Estimated by a model fitted to DFT

4H-CSi, Mg-Nb pair (Mg_Si–Nb_C); estimated HSE (remark: shallow levels aren't counted); (+/0) CTL above the VBM: 0.87 eV
diamond-cubic Ge (No. 227), N-Sr pair (N_Ge–Sr_Ge); estimated HSE (remark: shallow levels aren't counted); (0/-) CTL above the VBM: 0.26 eV
monoclinic HfO₂, Cd-La pair (Cd_Hf–La_Hf); ML-predicted HSE (remark: shallow levels aren't counted); (+/0) CTL above the VBM: 0.26 eV
2H-MoS2 (P63/mmc), Al on Mo's site next to Fe on Mo's site; surrogate HSE (remark: shallow levels aren't counted); (-/2-) CTL above the VBM: 0.55 eV
alpha-quartz O₂Si (No. 154), complex of a Cd-on-Si substitution and a vanadium interstitial defect; ML-HSE (remark: shallow levels aren't counted); (2+/+) CTL above the VBM: 0.35 eV
beta-N₄Si₃ (No. 176), Na-O pair (Na_Si–O_N); ML-estimated HSE (remark: shallow levels aren't counted); (+/0) CTL above the VBM: 0.45 eV
zinc blende GeSi, F-Fe pair (F_Ge–Fe_Si), ordered alloy phase; ML-HSE (remark: shallow levels aren't counted); (2+/+) CTL above the VBM: 0.13 eV
hexagonal La2O3 (P-3m1), Hf on La's site next to interstitial Mn; ML-estimated HSE (remark: shallow levels aren't counted); (5+/4+) CTL above the VBM: 1.32 eV